# Neural-network predictions for possibly hypothetical materials

ML-r2SCAN+rVV10 run on Hg3MgCa8As4Te6 (Pm, #6), neutral arsenic vacancy defect, μ_As at the As-rich limit finished: formation energy E_f = 1.78 eV
ML-r²SCAN run on amorphous SiO2/HfO2 stack with an oxide layer whose cations are 50% boron and 50% lutetium (remark: a learned potential made the glass; this method failed a lab check; the HfO2 is largely crystalline) finished: threshold voltage shift ΔVth = -0.186 V
ML-r²SCAN run on Au2Ni2Ga8Ca3Sr3 (C2/m, #12) finished: estimated band gap = 0.00 eV
ML-HSE06 run on BaNi3(P2O7)2 (P21/c) finished: estimated band gap = 5.53 eV